Estimated by a model fitted to DFT

4H-SiC, Al occupying one C site next to a single Sc atom replacing Si | surrogate HSE06 | binding energy (positive if they attract) (Al_C(+2) + Sc_Si(0) + 2 h⁺ → Al_C–Sc_Si(+4)) 1.9 eV
α-quartz SiO2, Zn_Si-Cu_i complex | surrogate HSE06 | complex binding energy, Zn_Si(-1) + Cu_i(+1) → Zn_Si–Cu_i(0) 2.71 eV
HfZrO4 (space group Pc), nearest-neighbour pair of one Mn atom in an interstitial position and one Sr atom in place of a host Zr atom, an ordered alloy | ML-predicted HSE06 | complex binding energy for total charge 0 1.08 eV
wurtzite GaN, lithium atom at an interstitial site beside a fluorine atom occupying a nitrogen site | surrogate HSE06 | binding energy, neutral complex from neutral partners 0.44 eV
β-Ga2O3, Hf on Ga's site next to Si on Ga's site | ML-HSE06 | binding energy, neutral complex from neutral partners -0.28 eV
hexagonal BN, C on N's site next to interstitial Cu | surrogate HSE06 | binding energy at E_F = mid-gap 2.06 eV
θ-aluminum(III) oxide, complex formed by an As-on-O substitution and interstitial vanadium | ML-hybrid DFT (HSE06) | binding energy (positive if they attract) (Fermi level at mid-gap) 1.99 eV